CaTa4CdO12 (Pnma) was studied in ML-DFT-r2SCAN, where its K0 equals 182 GPa.
Within ML-DFT-r2SCAN, the (100) surface of FePt9Ga2 (P4/mmm) is found to have a surface formation energy of 1.96 J/m².
F_S in ordered Mg0.8Cd0.2S (I-4m2) was studied in ML-DFT-HSE06 (remark: further charges may be stable), where its transition level ε(0/+) measured from the VBM equals 2.82 eV.
Ru3Zr on amorphous Al2O3 was studied in ML-DFT-r2SCAN (remark: a learned potential made the glass), where its unrelaxed interfacial separation energy per unit area equals 2.49 J/m².